Learned estimates of DFT results (not calculations):

| Formula | Symmetry | Case | Theory | Remark | Result |
|---|---|---|---|---|---|
| glassy Co39C39H22 (2.339 g/cc) | - | - | ML-r2SCAN+rVV10 | a learned potential made the glass | E 213 GPa |
| KGa2Te6Br9 | No. 1 | - | ML-DFT (r2SCAN) | - | r2SCAN high-frequency relative permittivity 4.8 |
| LiFe2Al | No. 139 | - | ML-DFT (r2SCAN) | - | ρ(300 K) 19 uOhm cm |
| calcium metagermanate | No. 63 | H_i defect | an ML model of the study of a defect (r2SCAN, against HSE06's band edges, with one trapped carrier's self-interaction removed) | further charges may be stable | defect formation enthalpy at mid-gap E_F under the growth conditions most favourable to the defect 0.6 eV |